{"formula": "IrSnNb6", "sg": "Amm2, No. 38", "xc": "ML-DFT (r2SCAN)", "ΔEf with SOC [eV per atom]": -0.2}